Learned estimates of DFT results

| Compound | Symmetry | Case | Functional | Remark | Result |
|---|---|---|---|---|---|
| MgCoF5 | C2/c, #15 | - | ML-DFT-HSE06 | - | electronic permittivity 2.3 |
| PdGa contact on AlGaN2(000-1) | - | - | ML-r2SCAN with HSE06 band edges | this method failed a lab check | electron barrier 2.5 eV |
| Pm-3m ZrRu(110) on Pnma Sr2Sn(001) | - | - | ML-r2SCAN+rVV10 with HSE06 band edges | this method failed a lab check | electron barrier 0.3 eV |
| Ti2Nb2O9 | Cmcm | Nb on Ti's site, in the growth that favours it most | ML-r2SCAN with HSE06 band edges | further charges may be stable | formation energy with Fermi level in mid gap -1.1 eV |
| kesterite Cu2BeSnSe4 | - | H interstitial | an ML model of the study of a defect (r2SCAN, against HSE06's band edges) | further charges may be stable | defect's formation energy in mid-gap, under the growth that favours it 1.7 eV |
| Tl2ScAlP4 | I-4 | - | ML-r2SCAN+rVV10 | - | shear modulus 22 GPa |
| Y2In contact on β-Ga2O3(100) | - | - | ML-DFT-r2SCAN | - | interface energy -5.8 J/m² |
| Ti(11-20)–1L MoSSe (S side down) interface | - | - | ML-r2SCAN+rVV10 | - | unrelaxed work of separation 5.0 J/m² |